{"formula": "orthorhombic La2YSc2Sb2Au", "sg": "Pnma", "xc": "ML-r2SCAN", "plasma frequency ωp [eV]": 1.8}
{"formula": "rhombohedral BaRu2(PO4)2", "sg": "R-3", "xc": "ML-r2SCAN+U and HSE06", "high-frequency dielectric constant": 3.9}
{"formula": "crystalline NbBeN2 on top of hafnium oxide, with 2 O/nm² at the interface", "xc": "ML-r2SCAN", "remark": "a learned potential made the glass; this method failed a lab check", "effective metal work function [eV]": 4.1}
{"formula": "niobium diboride (10-11) on yttrium orthosilicate (10-1)", "xc": "ML-r2SCAN+rVV10", "remark": "this method failed a lab check", "interface separation energy [J/m^2]": 1.1}
{"formula": "triclinic K2Te2Bi", "sg": "P-1", "xc": "ML-HSE06", "predicted VBM–CBM gap [eV]": 1.2}
{"formula": "hexagonal intermetallic YPdZn", "sg": "P-62m", "xc": "ML-r2SCAN", "electron-phonon resistivity at 300 K [μΩ·cm]": 51}
{"formula": "Ba2ScTaO6", "sg": "Fm-3m", "case": "In on Ta's site", "xc": "ML-r2SCAN with HSE06 band edges", "remark": "further charges may be stable", "(0/−) CTL above the VBM [eV]": 0.7}
{"formula": "orthorhombic GaCo2Ge2 (gallium cobalt germanide)", "sg": "Cmcm", "xc": "ML-r2SCAN", "rigidity modulus [GPa]": 77}
{"formula": "orthorhombic Tl2Ag2GeTe4", "sg": "Ibam", "case": "neutral silver monovacancy, μ_Ag at the Ag-rich limit", "xc": "ML-r2SCAN+rVV10", "ΔEf [eV]": 0.4}
{"formula": "Ti5Si4(001) on aluminum antimonide (110)", "xc": "ML-r2SCAN+rVV10", "remark": "this method failed a lab check", "interface separation energy [J/m^2]": 1.8}
{"formula": "TlGeCl3", "sg": "P212121", "case": "(010) surface", "xc": "ML-r2SCAN+rVV10", "ionization potential [eV]": 6.5}
{"formula": "monoclinic Li3MnPu2S6 (lithium manganese plutonium sulfide)", "sg": "C2/m", "case": "neutral lithium monovacancy, μ_Li at the Li-rich limit", "xc": "ML-r2SCAN", "ΔEf [eV]": 2.8}
{"formula": "amorphous Ge37Hf34La21B8 oxide", "xc": "ML-r2SCAN+rVV10", "remark": "a learned potential made the glass", "formation energy [eV/atom]": -2.9}
{"formula": "monoclinic K2AgGaN2 (potassium silver gallium nitride)", "sg": "C2", "xc": "ML-r2SCAN", "rigidity modulus [GPa]": 23}
{"formula": "cobalt aluminide/gallium nitride (10-10) interface", "xc": "ML-r2SCAN with HSE06 band edges", "remark": "this method failed a lab check", "electron barrier height [eV]": 0.9}
{"formula": "monoclinic InTaO (indium tantalum oxide)", "sg": "C2/m", "case": "(1 3 1) surface", "xc": "ML-r2SCAN", "specific surface energy [J/m^2]": 0.8}